* NiIn2Te4 in R-3m, Ni-site vacancy: ML-r2SCAN+rVV10 with HSE06 band edges (remark: further charges may be stable) (0/-1) defect level above the top of the valence band 0.3 eV
* ordered ZnTe0.5Se0.5 in I-42d, Ir on the Se site: ML-HSE06 (remark: further charges may be stable) (0/-1) defect level above the top of the valence band 0.7 eV
* AlPS4 in P-42c, As on S's site: ML-DD-RSH-CAM (remark: further charges may be stable) (0/-1) defect level above the top of the valence band 2.9 eV
* AgInSeS in Cc, F on the S site: ML-HSE06 (remark: further charges may be stable) (0/-1) defect level above the top of the valence band 1.2 eV
* Cs2Sr2SbP in P4mm, Ni on Sr's site: ML-r2SCAN+rVV10 with HSE06 band edges (remark: further charges may be stable) (0/-1) defect level above the top of the valence band 1.1 eV
* HgCd3Te4 in P-43m, Ba on Hg's site: ML-DD-RSH-CAM (remark: further charges may be stable) (0/-1) defect level above the top of the valence band 1.7 eV
* YTaO4 in P2/c, Ni on the Ta site: ML-DD-RSH-CAM (remark: further charges may be stable) (0/-1) defect level above the top of the valence band 1.9 eV
* BeAl4P4Se in R3m, P-site vacancy: ML-r2SCAN with HSE06 band edges (remark: further charges may be stable) (0/-1) defect level above the top of the valence band 1.9 eV